ML-r2SCAN meta-GGA predicts that Ir5Ta4Zn in P4/mmm, tetragonal has a root mean square (RMS) electron velocity on the Fermi surface of 6.15 ×10⁵ m/s.
ML-r2SCAN meta-GGA gives CaMoO6Sr2 in Pmmn, orthorhombic a v_m of 3.73 km/s.
ML-r2SCAN meta-GGA gives AlHf2Mo in P4/mmm, tetragonal an interband part of Im ε(ω) at a photon energy of 0.5 eV of 31.1.
ML-r²SCAN+rVV10 and r²SCAN predicts that ordered Mg0.5Cd0.5Te in I-42d, tetragonal has an average LO phonon energy of 25.1 meV.
ML-r²SCAN+rVV10 shifted to the HSE06 gap predicts that INZr in Pmmn, orthorhombic has a refractive index at 589 nm for light polarized along c of 2.43.
ML-r2SCAN meta-GGA predicts that K2PbO3 in Cmc21 has a predicted band-gap deformation potential dE_g/d ln V of -1.56 eV.
ML-r²SCAN+rVV10 predicts that Al3Cr7Pt3Si9 in Immm, orthorhombic has a DOS(E_F) of 0.289 per eV per atom.
ML-r2SCAN meta-GGA predicts that IrOsVZn in R-3m, rhombohedral has a mean ε2 over 800–2500 nm (interband only, no Drude term) of 28.7.